Machine-learning estimates, not calculations

formula  method  remark  work of separation [J/m²]
β′-TaRu(101) on cubic Ir$_{3}$Ge$_{7}$(110)  ML-predicted r²SCAN+rVV10  -  3.4
C15 YRh$_{2}$(110) on monoclinic TaSb$_{2}$(001)  ML-predicted r²SCAN+rVV10  -  3.69
cubic CdS(110) on cubic ScNiSb(100)  ML-predicted r²SCAN+rVV10  -  1.13
rock-salt InTe(110) on cubic CeO$_{2}$(110)  ML-predicted r²SCAN+rVV10  this method failed a lab check: work of separation  0.72
tetragonal ZrAl$_{3}$(001) on cubic GaP(110)  ML-predicted r²SCAN+rVV10  this method failed a lab check: work of separation  1.55
tetragonal CdAs$_{2}$(110) on rhombohedral RbErS$_{2}$(10-14)  ML-predicted r²SCAN+rVV10  -  0.66
I4/mmm Ca4As2O(001) on R-3m BaSiF6(10-10)  ML-predicted r²SCAN+rVV10  -  0.34
tetragonal TaO$_{2}$(100) on rhombohedral AlF$_{3}$(01-12)  ML-predicted r²SCAN+rVV10  this method failed a lab check: work of separation  1.6
B20 PdGa(100) on CsCl-type TlCl(110)  ML-predicted r²SCAN+rVV10  this method failed a lab check: work of separation  0.64
C15 ZrW$_{2}$(100) on C49 ZrSi$_{2}$(010)  ML-predicted r²SCAN+rVV10  -  5.34
hexagonal Cr$_{2}$AlC(0001) on L12 ThRh$_{3}$(100)  ML-predicted r²SCAN+rVV10  -  5.83
tetragonal W$_{2}$B(001) on cubic LiBr(100)  ML-predicted r²SCAN+rVV10  this method failed a lab check: work of separation  0.52
tetragonal NbTe$_{4}$(111) on trigonal Hf$_{2}$N$_{2}$S(0001)  ML-predicted r²SCAN+rVV10  this method failed a lab check: work of separation  0.49
Fm-3m Co2MnSn(100) on I-43d Cu15Si4(100)  ML-predicted r²SCAN+rVV10  -  3.8
cubic ZrO$_{2}$(110) on tetragonal AlGaAs$_{2}$(100) [zincblende (110)]  ML-predicted r²SCAN+rVV10  -  1.29
Pb(111)/B-type pentoxide-type Ta$_{2}$O$_{5}$(110) interface  ML-predicted r²SCAN+rVV10  this method failed a lab check: a work of adhesion's change between two substrates  0.56
Pm-3m PrCd(110) on P63mc GaN(11-20)  ML-predicted r²SCAN+rVV10  this method failed a lab check: work of separation  2.03
A15 Nb$_{3}$Au(110) on hexagonal Ti(10-11)  ML-predicted r²SCAN+rVV10  -  4.44
cubic BaF$_{2}$(110) on hexagonal GaN(10-10)  ML-predicted r²SCAN+rVV10  -  0.79
Pd(001) on Sn-ended Zr2SnC(0001) (211 MAX structure)  ML-predicted r²SCAN+rVV10  this method has passed no lab check, and failed one on pairs that react  4.03
L12 ScRh$_{3}$(111) on orthorhombic Ca$_{2}$SnO$_{4}$(010)  ML-predicted r²SCAN+rVV10  this method failed a lab check: work of separation  2.55
Sr(111)/HfO$_{2}$(001) (tetragonal zirconia type) interface  ML-predicted r²SCAN+rVV10  this method failed a lab check: a work of adhesion's change between two substrates  1.27
RuAl(110)/pseudobrookite-type Ta$_{3}$N$_{5}$(011) interface  ML-predicted r²SCAN+rVV10  this method failed its lab check  2.04
fcc Pt(111) on fcc Ni(100)  ML-predicted r²SCAN+rVV10  -  4.94